InAsSb (12.5% Sb)/In0.5Al0.5P0.3125Sb0.6875 interface, pseudomorphic on GaAs(110)
functional: ML-HSE06 + spin-orbit coupling
remark: this method failed a lab check
VBM of InAs0.875Sb0.125 relative to In0.5Al0.5P0.3125Sb0.6875: -0.14 eV

InAsP (56.25% P)/InGaAs (62.5% In) interface, pseudomorphic on Ge(110)
functional: ML-HSE06 + spin-orbit coupling
remark: this method failed a lab check
VBM of InAs0.4375P0.5625 relative to In0.625Ga0.375As: -0.19 eV

InN/AlGaN (50% Al) interface, pseudomorphic on AlN(10−10)
functional: ML-HSE06 + spin-orbit coupling
remark: this method failed a lab check
VBM of InN relative to Al0.5Ga0.5N: 1.21 eV

Si0.59375Ge0.40625/MgSe0.875Te0.125 on Si0.5Ge0.5(001)
functional: ML-HSE06 + spin-orbit coupling
remark: this method failed a lab check
VBM of Si0.59375Ge0.40625 relative to MgSe0.875Te0.125: 1.28 eV